# Estimates from a network trained on simulations for known or invented materials (not first-principles results)

PbTe in P-6m2, Pb vacancy by ML-r2SCAN+rVV10 with HSE06 band edges (remark: further charges may be stable) → ε(0/1-) − E_v 0.04 eV
InAgSn2SCl6 in P3m1, S_Cl defect by ML-r2SCAN with HSE06 band edges (remark: further charges may be stable) → ε(0/1-) − E_v 0.69 eV
Ag3VSe3S in R3m, Br on S's site by ML-r2SCAN+rVV10 with HSE06 band edges (remark: further charges may be stable) → ε(0/1-) − E_v 1.20 eV
MgTi2O2(PO4)2 in P2_1/c, Co_Ti defect by ML-r2SCAN with HSE06 band edges (remark: further charges may be stable) → ε(0/1-) − E_v 2.12 eV
Zn2Sn2As3P in C2, V_As defect by ML-r2SCAN+rVV10 with HSE06 band edges (remark: further charges may be stable) → ε(0/1-) − E_v 0.63 eV
PtS2 (platinum disulfide) in P-3m1, N_S defect by ML-HSE06 (remark: further charges may be stable) → ε(0/1-) − E_v 0.87 eV
Au2O(SO3)2 in P2_1, V_O defect by ML-DD-RSH-CAM (remark: further charges may be stable) → ε(0/1-) − E_v 3.28 eV
LaBi3O4I4 in Amm2, V_O defect by ML-DD-RSH-CAM (remark: further charges may be stable) → ε(0/1-) − E_v 2.53 eV